Rough figures, taken from calculations and perturbed at random.

For the (1+/1−) charge transition level below the CBM for the Al_{Mg}–B_{Mg} center in periclase (magnesium oxide) (remark: Al_Mg–B_Mg(-1) has rearranged away from the named sites; Al_Mg–B_Mg can rearrange into a lower defect), the approximate hybrid DFT (HSE06) value is 0.86 eV.
The approximate hybrid DFT (HSE06) energy barrier for migration along [0 0 1] for W migration by the interstitial mechanism in Al2O3 (R-3c, corundum, charge +2, unpaired electrons: 2) (remark: 1 of the search's elastic bands or relaxations gave no result, which could hide a lower path) is about 3.73 eV.
Approximate hybrid DFT (HSE06) predicts the binding energy (> 0 is attractive) for Fermi energy at the conduction band edge for Re on W's site next to a vacancy of S in 2H-WS2 (P63/mmc) (remark: the donor level of Re_W is probably too deep) to be about 1.14 eV.
For the interface of Ge on Si0.25Ge0.75(001) (remark: the alloy is an ordered stand-in), approximate DFT (r2SCAN) gives the valence band lineup (Ge measured from Si0.25Ge0.75) as 0.21 eV.
For the AlAsSb (50% Sb)/InGaAs (50% In) interface (substrate: AlAs0.5Sb0.5(001)), we find the approximate HSE06 with spin–orbit coupling valence band lineup (AlAs0.5Sb0.5 measured from In0.5Ga0.5As) to be -0.13 eV.
The approximate LDA (VASP, on a learned potential's structure, mesh ang: 32) number for the segregation energy per point defect of the Cu Σ13(134) GB with interstitial S at site 1 is -0.9 eV.
The entry for a film of WC-type MoP(10-10) on monoclinic ZrSe3(001) (remark: this method failed a lab check: a barrier's change between two metals on one substrate) records the approximate r2SCAN+rVV10 with HSE06 band edges Schottky barrier to the valence band as about 0.1 eV.
At the approximate PBE0 level, the (1+/1−) charge transition level above the VBM for the Ge_{Zr}–Nb_{Zr} center in monoclinic zirconia is 3.28 eV.
For reference, the approximate DFT (r2SCAN) energy barrier for migration along [0 0 1] for Ar migration by the interstitial mechanism in HfZrO4 (Pc, ordered ferroelectric, charge 0) (remark: r2SCAN's barrier changed by -0.35 eV from the smaller supercell to the larger, so it may not be converged in the cell's size) is about 1.83 eV.
Going by approximate DFT (r2SCAN), the GB segregation energy at the energetically preferred site for Ru alloyed with I (T = 450 K) should be about -1.85 eV.
The predicted binding energy (> 0 is attractive) for Fermi energy at the valence band edge for the Al_{Zn}–Sn_{Ga} center in IGZO (InGaZnO4) (P2/m, #10, an ordered alloy), using approximate hybrid DFT (HSE06), is about -0.37 eV.
Based on approximate HSE06 with spin–orbit coupling, the change in electron barrier height (ΔΦB,n) for an atom of arsenic inserted among 1 Ni and 6 Si neighbours in a void of the amorphous Ni0.50Si0.50 contact film on Si (sample no. 3, site no. 2) is estimated at -0.30 eV.
Note that the approximate hybrid DFT (HSE06) partitioning energy (bulk Si0.5Ge0.5 minus bulk Si) for Sb in place of Ge or Si at the interface of Si0.5Ge0.5 on Si(001) (1.69×10¹⁴ per cm²) (remark: the alloy is an ordered stand-in) is about 0.04 eV.
Q: What is the approximate DFT (r2SCAN) Q (diffusion) for Ta migration by the vacancy mechanism in Ir (Fm-3m, fcc, on Ir's site, paired with a vacancy of Ir)? A: about 4.43 eV.
The migration barrier in all three dimensions obtained with approximate DFT (r2SCAN) for Fe_{i} diffusion in SiGe (F-43m, #216, ordered zinc-blende, singly positive, unpaired electrons: 3) (remark: The search reached its limit of time before it had tried every likely hop, so a lower path is likelier than usual) is about 0.6 eV.
